Estimates, from a fitted model

Columns: ML-estimated heat of formation [eV/at.]; ML-estimated Young modulus [GPa]; ML-estimated melting point [K]; ML-estimated bulk modulus [GPa]; ML-estimated highest phonon frequency [cm⁻¹]
CuGa2O4 -1.85 194 1599 181 720
Rb2PdBr4 -1.41 16.0 738 12.1 240
Cs4CdBr6 -1.86 16.1 844 12.2 150
Mn0.75Rh0.25Sb (P6_3/mmc, hexagonal) -0.30 90 1216 54 220
Ca7H12Cl2 -0.96 77 1242 46.5 1300
Ag2Ni(WO4)2 -1.63 82 1202 93 900
Ca3TlFeI9 -1.35 20.3 834 15.8 210
P2S3O12 -1.65 34.0 456 18.6 1400
Pt3Sn5 -0.52 96 1207 118 170
Er0.94Tm0.06Pt -1.21 122 2140 127 180
RbSn3B6F25 -2.83 21.6 440 15.3 1100
CeDy3 -0.04 49.8 1384 36.2 140
Ta0.2Ti0.8B0.996 -0.93 464 2940 226 760
NH0.96Ag0.96 0.33 37.6 563 34.6 2500
Nb4C5 -0.59 456 2986 283 720
Co2O3 -1.27 295 1777 236 670
Ag3WO3N -0.79 35.3 958 60 980
MgSb -0.37 58 999 42.1 240
GaH3 0.17 19.5 233 8.8 2500
Zr2Zn3 -0.38 145 1386 106 240
Ti0.07Mg0.93N -0.91 177 1741 120 850
Cs2ScCl6Ag -2.13 32.7 943 26.9 320
Zn2Ge -0.04 91 789 71 190
Gd(RbO)3 -2.21 40.4 1227 39.4 440
GdPd2 -0.86 120 1701 122 200
Lu2Pt2O7 -2.19 234 2033 224 690
BaMnAg4I2O4 -1.15 42.1 1102 49.6 520
InNb2 -0.06 189 1825 146 240
C2SeS2I2 0.25 13.8 460 9.7 1400
Zn0.919In0.0392Ga0.0098S -1.03 83 1774 74 340
Ni3Pb -0.01 145 1264 144 240
CrSr3O6 (Pnma, orthorhombic) -2.73 74 1592 65 850